ML-r2SCAN gives a neutral Ni vacancy in WNb2Ni3Cu3 in Pmmm (Ni-rich) a formation energy E_f of 2.07 eV. ML-r2SCAN predicts that the neutral iron vacancy in VFeGeC2O10 in No. 2 (Fe-rich conditions) has a formation energy E_f of 8.05 eV. ML-r²SCAN+rVV10 gives the neutral zinc vacancy in Li2ZnSnTe3S in No. 8 (Zn-rich conditions) a formation energy E_f of 2.58 eV. ML-r²SCAN+rVV10 predicts that a neutral Br vacancy in Ba4S3Br in I4/mmm (Br-rich) has a formation energy E_f of 4.41 eV.